Surrogate-model predictions for real and hypothetical materials (not simulated directly)

[ML-r2SCAN+rVV10 shifted to the HSE06 gap] orthorhombic Cs2HfBr2F4 (Fmmm, No. 69): direct-transition absorption onset at α = 10 × 10⁴ cm⁻¹ = 6.6 eV
[ML-r2SCAN shifted to the HSE06 gap + SOC] trigonal KNaTeCl6 (P312, No. 149): direct-transition absorption onset at α = 10 × 10⁴ cm⁻¹ = 3.4 eV